According to ML-r2SCAN, Ga2IrMg6 (No. 189) has a sunlight absorbed by an opaque piece of 28.5 %. At the ML-r2SCAN level, Ba2In3Sc6 (No. 189) shows a mean interband ε2 from 800 to 2500 nm of 28.2.